Formula & Method & Remark & Predicted band gap energy by the Tauc method [eV] \\
\hline
melt-quenched amorphous 49SiO$_{2}$·37HfO$_{2}$·14SrO & ML-r2SCAN with HSE06's shift & a learned potential made the glass; this method failed a lab check & 6.1 \\
melt-quenched amorphous Al$_{0.56}$B$_{0.26}$Ga$_{0.18}$O$_{0.644}$N$_{0.571}$ & ML-r2SCAN with HSE06's shift & a learned potential made the glass; this method failed a lab check & 4.3 \\
melt-quenched amorphous As$_{61}$Se$_{22}$S$_{17}$ & ML-r2SCAN with HSE06's shift & a learned potential made the glass; this method failed a lab check & 1.3 \\
amorphous In15Se85 & ML-r2SCAN with HSE06's shift & a learned potential made the glass; this method failed a lab check & 1.3 \\
melt-quenched amorphous 40.8La$_{2}$O$_{3}$·42.3ZrO$_{2}$·16.9GeO$_{2}$ & ML-r2SCAN with HSE06's shift & a learned potential made the glass; this method failed a lab check & 5.2 \\
melt-quenched amorphous Pb$_{14}$Te$_{16}$Se$_{70}$ & ML-r2SCAN with HSE06's shift & a learned potential made the glass; this method failed a lab check & 0.9 \\
melt-quenched amorphous Ga$_{6}$Sb$_{23}$S$_{71}$ & ML-r2SCAN with HSE06's shift & a learned potential made the glass; this method failed a lab check & 1.7 \\
melt-quenched amorphous Si$_{0.61}$Al$_{0.24}$La$_{0.15}$O$_{0.722}$N$_{0.722}$ & ML-r2SCAN with HSE06's shift & a learned potential made the glass; this method failed a lab check & 4.8 \\